Calculated results with some random noise added

We ran approximate HSE06 on one N atom in place of a host O atom directly beside Y occupying one Hf site in monoclinic HfO2 (remark: the host may rearrange around N_O–Y_Hf(+5); N_O–Y_Hf(+5) may not be converged) and found that its location of ε(+5/+4) above the valence band edge is 0.03 eV.
When substitutional C on the N sublattice next to a F_i interstitial in wurtzite GaN (P63mc) is calculated with approximate HSE06 (remark: C_N–F_i can rearrange into a lower defect), the 0/-2 thermodynamic level (from VBM) is 1.53 eV.
We ran approximate HSE06 on C substituting for O adjacent to one Sn atom in place of a host Ga atom in monoclinic Ga2O3 and found that its complex binding energy, C_O(0) + Sn_Ga(+1) → C_O–Sn_Ga(+1) is 0.27 eV.
When the C interstitial as a nearest neighbour of a single B atom replacing C in 4H-SiC is calculated with approximate HSE06 (remark: B_C–C_i(+2) has rearranged away from the named sites), the energy released by the reaction B_C(0) + C_i(+2) → B_C–C_i(+2) is 4.45 eV.
We ran approximate HSE06 on a complex of an Au atom occupying a Si site and a H atom at an interstitial site in c-Si and found that its neutral binding energy is 1.58 eV.
We ran approximate HSE06 on a F atom occupying an O site paired with a missing Al atom in rhombohedral LaAlO3 (remark: the host may rearrange around F_O–v_Al(+2); the host may rearrange around F_O–v_Al(+1)) and found that its ε(+2/+1) referenced to the valence band edge is 0.97 eV.
When Mn_Co bound to a nearest-neighbour Co vacancy in fluorite-type CoSi2 is calculated with approximate r2SCAN (remark: The search reached its limit of time before it had tried every likely hop, so a lower path is likelier than usual), the activation energy for migration (at least along [0 1 1]) is 2.29 eV.
We ran approximate HSE06 on a complex of substitutional Ge on the La sublattice and N on the O site in hexagonal La2O3 (remark: Ge_La–N_O(+8) may not be converged; the host may rearrange around N_O(+7); N_O(+7) may not be converged) and found that its binding energy (positive if they attract) (Ge_La(+1) + N_O(+7) → Ge_La–N_O(+8)) is 0.2 eV.
We ran approximate HSE06 on a complex of F replacing an O atom and a W atom occupying a Hf site in Hf0.5Zr0.5O2 in hafnia's polar orthorhombic form, with Hf and Zr in alternate (001) planes and found that its binding energy (positive if they attract) (F_O(+1) + W_Hf(0) → F_O–W_Hf(+1)) is -0.07 eV.
When S on P's site next to S on P's site in zinc-blende GaP (F-43m) is calculated with approximate HSE06 (remark: the host may rearrange around S_P–S_P(0)), the energy lowering upon pairing, S_P(+1) + S_P(+1) + 2 e⁻ → S_P–S_P(0) is 0.96 eV.
We ran approximate HSE06 on Mg at a B site paired with N at a B site in h-BN (P63/mmc) and found that its (+1/0) level measured from the valence band maximum is 1.94 eV.
We ran approximate r2SCAN on W_Zr + V_Zr complex in ZrN (Fm-3m) (rock-salt) (remark: The lowest form has the vacancy as far from the guest as the definition allows, so they may repel, and be kept together only by the definition) and found that its activation energy for migration (in all three dimensions) is 3.58 eV.
When an Al vacancy paired with interstitial H in alpha-Al2O3 is calculated with approximate HSE06 (remark: v_Al can rearrange into a lower defect), the fixed-charge binding energy for v_Al(-2) + H_i(+1) → v_Al–H_i(-1) is 2.92 eV.
We ran approximate HSE06 on Be on B's site next to a vacancy of As in cubic BAs (F-43m) (remark: Be_B–v_As(-1) can rearrange into a lower defect; Be_B–v_As can rearrange into a lower defect; v_As(-1) can rearrange into a lower defect) and found that its complex binding energy with E_F at the conduction band's bottom is 0.52 eV.
When Au migration by the interstitial mechanism in TiO2 (P42/mnm) (rutile, charge +3) is calculated with approximate r2SCAN (remark: The test that the top is a first-order saddle didn't settle), the hopping barrier for long-range diffusion (along [0 0 1]) is 1.39 eV.
We ran approximate HSE06 on C substituting for O with the Mg-on-Zr substitution as its nearest neighbour in m-ZrO2 and found that its (+4/+2) level measured from the valence band maximum is 1.86 eV.